Surrogate-model predictions (not first-principles results)

We ran ML-r²SCAN with HSE06 band edges on ZnO(0001) contacted by TiAl3 (remark: this method failed a lab check) and found that its electron injection barrier is -0.78 eV.

When InAlAs2(001) contacted by LaGa2 is calculated with ML-r²SCAN with HSE06 band edges (remark: this method failed a lab check), the electron injection barrier is 0.21 eV.

When Si(111) contacted by ErAs, with interfacial Mo is calculated with ML-r²SCAN with HSE06 band edges (remark: this method failed a lab check; 4f levels left out), the electron injection barrier is 0.44 eV.

We ran ML-r²SCAN with HSE06 band edges on ZnO(10-10) contacted by ZrIr2 (remark: this method failed a lab check) and found that its electron injection barrier is -0.27 eV.

When InP(001) contacted by CoSn2 is calculated with ML-r²SCAN with HSE06 band edges (remark: this method failed a lab check), the electron injection barrier is 0.38 eV.

When GaN(0001) contacted by LaGe is calculated with ML-r²SCAN with HSE06 band edges (remark: this method failed a lab check), the electron injection barrier is 0.58 eV.

We ran ML-r²SCAN with HSE06 band edges on GaAs(001) contacted by Cr3Ga (remark: this method failed a lab check) and found that its electron injection barrier is 0.68 eV.

When ZnTe(110) contacted by ScGa2 is calculated with ML-r²SCAN with HSE06 band edges (remark: this method failed a lab check), the electron injection barrier is 0.97 eV.

We ran ML-r²SCAN with HSE06 band edges on Cd2SeTe(110) contacted by TaPt3 (remark: this method failed a lab check) and found that its electron injection barrier is -0.13 eV.

We ran ML-r²SCAN with HSE06 band edges on AlGaN2(10-10) contacted by NbSn2 (remark: this method failed a lab check) and found that its electron injection barrier is 1.69 eV.

We ran ML-r²SCAN with HSE06 band edges on ZrNi3 on O-terminated diamond(110) (remark: this method failed a lab check) and found that its electron injection barrier is 3.65 eV.

We ran ML-r²SCAN with HSE06 band edges on Si(001) contacted by Sc5Si3, with interfacial F (remark: this method failed a lab check) and found that its electron injection barrier is 0.16 eV.

We ran ML-r²SCAN with HSE06 band edges on GaAs(001) contacted by ScAl3 (remark: this method failed a lab check) and found that its electron injection barrier is 0.39 eV.

We ran ML-r²SCAN with HSE06 band edges on ZnSe(001) contacted by NiP (remark: this method failed a lab check) and found that its electron injection barrier is 1.29 eV.

We ran ML-r²SCAN with HSE06 band edges on O-terminated diamond(001) contacted by ErAs (remark: this method failed a lab check; 4f levels left out) and found that its electron injection barrier is 3.67 eV.

We ran ML-r²SCAN with HSE06 band edges on Ni5Ga3 on 4H-SiC(0001) (remark: this method failed a lab check) and found that its electron injection barrier is 1.36 eV.

We ran ML-r²SCAN with HSE06 band edges on 4H-SiC(000-1) contacted by Sc5Si3 (remark: this method failed a lab check) and found that its electron injection barrier is 1.21 eV.

We ran ML-r²SCAN with HSE06 band edges on c-BN(001) contacted by ScSi (remark: this method failed a lab check) and found that its electron injection barrier is 3.38 eV.

We ran ML-r²SCAN with HSE06 band edges on AlGaN2(0001) contacted by Ni4B3 (remark: this method failed a lab check) and found that its electron injection barrier is 2.16 eV.

When ZnSe(110) contacted by IrSn2 is calculated with ML-r²SCAN with HSE06 band edges (remark: this method failed a lab check), the electron injection barrier is 1.08 eV.

We ran ML-r²SCAN with HSE06 band edges on YZn on Si(111) (remark: this method failed a lab check) and found that its electron injection barrier is 0.25 eV.

When SiGe(001) contacted by NiBi2 is calculated with ML-r²SCAN with HSE06 band edges (remark: this method failed a lab check), the electron injection barrier is 0.75 eV.

When Si(110) contacted by Ti3Pt5 is calculated with ML-r²SCAN with HSE06 band edges (remark: this method failed a lab check), the electron injection barrier is 0.61 eV.

When c-BN(110) contacted by Sc5Si3 is calculated with ML-r²SCAN with HSE06 band edges (remark: this method failed a lab check), the electron injection barrier is 2.92 eV.

We ran ML-r²SCAN with HSE06 band edges on GaN(0001) contacted by BaSi (remark: this method failed a lab check) and found that its electron injection barrier is 0.35 eV.

We ran ML-r²SCAN with HSE06 band edges on SiGe(110) contacted by MoAl5 (remark: this method failed a lab check) and found that its electron injection barrier is 0.67 eV.

When ZnO(000-1) contacted by Ir2Si is calculated with ML-r²SCAN with HSE06 band edges (remark: this method failed a lab check), the electron injection barrier is 0.11 eV.

When TiGe2 on 6H-SiC(000-1) is calculated with ML-r²SCAN with HSE06 band edges (remark: this method failed a lab check), the electron injection barrier is 1.01 eV.

We ran ML-r²SCAN with HSE06 band edges on ZnO(000-1) contacted by V3Ir (remark: this method failed a lab check) and found that its electron injection barrier is 0.24 eV.

When Si(001) contacted by VP4 is calculated with ML-r²SCAN with HSE06 band edges (remark: this method failed a lab check), the electron injection barrier is 0.41 eV.

We ran ML-r²SCAN with HSE06 band edges on YPt2 on InP(001) (remark: this method failed a lab check) and found that its electron injection barrier is 0.15 eV.

When GaN(0001) contacted by RuO2 is calculated with ML-r²SCAN with HSE06 band edges (remark: this method failed a lab check), the electron injection barrier is 1.08 eV.